Estimates for ideal, clean interfaces

At the estimated r2SCAN+rVV10 level, CoPt(101) (P4/mmm) deposited on V3S(101) (I-42m) shows a separation work of 3.77 J/m2.
At the estimated r2SCAN+rVV10 level, LaSe(100) (Fm-3m) deposited on Mg3Sb2(10-11) (P-3m1) (remark: this method failed a lab check: work of separation) shows a separation work of 1 J/m2.
According to estimated r2SCAN+rVV10, Pt2Si(101) (I4/mmm) deposited on HoHg(110) (Pm-3m) has a separation work of 3.03 J/m2.
At the estimated r2SCAN+rVV10 level, YB12(100) (Fm-3m) deposited on Nb2AlC(0001) (P6_3/mmc) shows a separation work of 4.97 J/m2.
At the estimated r2SCAN+rVV10 level, SrSn(001) (Cmcm) deposited on LaPd3(111) (Pm-3m) shows a separation work of 1.52 J/m2.
According to estimated r2SCAN+rVV10, Rh(111) (Fm-3m) deposited on ZrRh3(110) (Pm-3m) has a separation work of 4.41 J/m2.
At the estimated r2SCAN+rVV10 level, Hf3Si2(100) (P4/mbm) deposited on SrCaSn(100) (Pnma) (remark: this method failed a lab check: work of separation) shows a separation work of 1.65 J/m2.
At the estimated r2SCAN+rVV10 level, Ir(110) (Fm-3m) deposited on SrZrO3(001) (Pnma) (remark: this method failed a lab check: work of separation) shows a separation work of 2.1 J/m2.
At the estimated r2SCAN+rVV10 level, Pn-3m SiC2N4(100) on P4/nmm PrOI(001) shows a separation work of 0.32 J/m2.
At the estimated r2SCAN+rVV10 level, I41/amd YPO4(100) on Cmcm CaSO4(001) shows a separation work of 0.62 J/m2.
At the estimated r2SCAN+rVV10 level, Sb2S3(100) (Pnma) deposited on Si3N4(10-10) (P31c) shows a separation work of 1.14 J/m2.
According to estimated r2SCAN+rVV10, Cu3Ge(100) (Pmmn) deposited on PtTe(0001) (R-3m) has a separation work of 1.08 J/m2.